# Values estimated by a neural network for real and hypothetical materials

ML-r2SCAN+rVV10 with HSE06 band edges gives R-3m Sb(0001) on Ia-3 Pr2O3(110) (remark: this method failed a lab check; 4f levels left out) an electron barrier of 2.25 eV.
ML-r2SCAN+rVV10 with HSE06 band edges predicts that a RuO$_{2}$(110) [P4$_{2}$/mnm] contact to MgGeP$_{2}$(110) [I$\bar{4}$2d] (remark: this method failed a lab check) has an electron barrier of 1.23 eV.
ML-r2SCAN+rVV10 with HSE06 band edges gives a PtGe(001) [Pnma] contact to CdZnTe$_{2}$(100) [P$\bar{4}$m2] [zincblende (110)] (remark: this method failed a lab check) an electron barrier of 0.88 eV.
ML-r2SCAN+rVV10 with HSE06 band edges predicts that P6/mmm YB2(10-11) on Cmcm SnSe(111) (remark: this method failed a lab check) has an electron barrier of 0.02 eV.
ML-r2SCAN+rVV10 with HSE06 band edges predicts that a Ni$_{3}$B(010) [Pnma] contact to BaMg$_{2}$P$_{2}$(0001) [P$\bar{3}$m1] (remark: this method failed a lab check) has an electron barrier of 0.38 eV.
ML-r2SCAN+rVV10 with HSE06 band edges predicts that a Nb$_{5}$N$_{6}$(0001) [P6$_{3}$/mcm] contact to BaAu$_{2}$O$_{4}$(100) [I4$_{1}$/a] (remark: this method failed a lab check) has an electron barrier of 1.16 eV.
ML-r2SCAN+rVV10 with HSE06 band edges predicts that a PdCu$_{3}$(111) [Pm$\bar{3}$m] contact to NaMgAs(001) [P4/nmm] (remark: this method failed a lab check) has an electron barrier of 0.63 eV.
ML-r2SCAN+rVV10 with HSE06 band edges gives an YAg(111) [Pm$\bar{3}$m] contact to MgO(100) [Fm$\bar{3}$m] (remark: this method failed a lab check) an electron barrier of 1.99 eV.
ML-r2SCAN+rVV10 with HSE06 band edges gives a NbSi$_{2}$(10$\bar{1}$0) [P6$_{2}$22] contact to NbON(111) [P2$_{1}$/c] (remark: this method failed a lab check) an electron barrier of 0.30 eV.
ML-r2SCAN+rVV10 with HSE06 band edges gives a TaSe$_{3}$(10$\bar{2}$) [P2$_{1}$/m] contact to Rb$_{2}$Se(110) [Fm$\bar{3}$m] (remark: this method failed a lab check) an electron barrier of 1.91 eV.
ML-r2SCAN+rVV10 with HSE06 band edges predicts that a Sb(0001) [R$\bar{3}$m] contact to InN(11$\bar{2}$0) [P6$_{3}$mc] (remark: this method failed a lab check) has an electron barrier of -0.79 eV.
ML-r2SCAN+rVV10 with HSE06 band edges predicts that P63/mmc Nd(0001) on Pmc21 AlGaN2(100) [wurtzite (11-20)] (remark: this method failed a lab check; 4f levels left out) has an electron barrier of 1.90 eV.
ML-r2SCAN+rVV10 with HSE06 band edges gives a V(100) [Im$\bar{3}$m] contact to XeF$_{2}$(101) [I4/mmm] (remark: this method failed a lab check) an electron barrier of 1.04 eV.
ML-r2SCAN+rVV10 with HSE06 band edges predicts that a TiSi(001) [Pnma] contact to LiNbO$_{3}$(11$\bar{2}$0) [R3c] (remark: this method failed a lab check) has an electron barrier of 0.70 eV.
ML-r2SCAN+rVV10 with HSE06 band edges predicts that a LiPd(0001) [P$\bar{6}$m2] contact to GeO$_{2}$(100) [P4$_{2}$/mnm] (remark: this method failed a lab check) has an electron barrier of -0.18 eV.
ML-r2SCAN+rVV10 with HSE06 band edges predicts that P21/m MoTe2(001) on Fd-3m ZnRh2O4(111) (remark: this method failed a lab check) has an electron barrier of 1.71 eV.
ML-r2SCAN+rVV10 with HSE06 band edges gives P63/mmc Ti2AlN(0001) on I23 Bi12GeO20(100), fit 3 (remark: this method failed a lab check) an electron barrier of 0.97 eV.
ML-r2SCAN+rVV10 with HSE06 band edges gives a Pt(111) [Fm$\bar{3}$m] contact to MgAl$_{2}$O$_{4}$(110) [Fd$\bar{3}$m] (remark: this method failed a lab check) an electron barrier of 3.98 eV.
ML-r2SCAN+rVV10 with HSE06 band edges predicts that I4/mmm TaNi2(112) on Fm-3m BaS(100) (remark: this method failed a lab check) has an electron barrier of 0.42 eV.
ML-r2SCAN+rVV10 with HSE06 band edges predicts that a LuMg(110) [Pm$\bar{3}$m] contact to In$_{2}$O$_{3}$(110) [Ia$\bar{3}$] (remark: this method failed a lab check) has an electron barrier of -0.59 eV.
ML-r2SCAN+rVV10 with HSE06 band edges gives Pm-3m YPd3(100) on Pmn21 AgCd2GaS4(100) (remark: this method failed a lab check) an electron barrier of 0.50 eV.
ML-r2SCAN+rVV10 with HSE06 band edges predicts that a BaNb$_{7}$O$_{9}$(001) [P4/mmm] contact to SrTiO$_{3}$(100) [Pm$\bar{3}$m] (remark: this method failed a lab check) has an electron barrier of 0.25 eV.
ML-r2SCAN+rVV10 with HSE06 band edges predicts that R-3m B13C2(01-12) on P-4m2 InGaP2(112) [zincblende (110)] (remark: this method failed a lab check) has an electron barrier of 1.02 eV.
ML-r2SCAN+rVV10 with HSE06 band edges gives Pm-3m ZrIr3(110) on R-3 Te4O9(0001), fit 2 (remark: this method failed a lab check) an electron barrier of 0.87 eV.